| crystal | space group | system | theory | remark | result |
|---|---|---|---|---|---|
| C$_{12}$F$_{10}$O$_{4}$S$_{2}$ | #2 | - | ML-r2SCAN+rVV10 | - | average electron effective mass 4 m₀ |
| P-3m1 HfSe2(0001) on Pm-3m RuAl(110) | - | - | ML-r2SCAN+rVV10 | this method failed a lab check | ideal work of separation 1.1 J m-2 |
| MoN$_{2}$ | #194 | (10-12) face, from the bulk band edges | ML-HSE06 | - | valence band maximum below the vacuum level 5.0 eV |
| Ga$_{7}$Te$_{10}$ | #155 | - | ML-r2SCAN | - | static ε$_{r}$ 12 |
| V$_{15}$Fe$_{8}$Co$_{2}$Si$_{5}$ | #47 | - | ML-r2SCAN | - | bulk resistivity at room temperature 63 uOhm cm |
| Sr$_{2}$Ge$_{7}$O$_{16}$ | #117 | vacancy-mediated Sr self-diffusion, ion charge: 2, path: the easiest | ML-HSE06 on a learned potential's paths | - | diffusion energy barrier 1.5 eV |
| GaAs0.0625P0.9375/Al0.9375Ga0.0625As on GaP(001) | - | - | ML-HSE06+SOC | this method failed a lab check | hole barrier from GaAs$_{0.0625}$P$_{0.9375}$ into Al$_{0.9375}$Ga$_{0.0625}$As -0.1 eV |
| Cu$_{2}$HgSnSe$_{3}$S | #8 | (100) face | ML-r2SCAN+rVV10 | - | surface energy 0.5 J m-2 |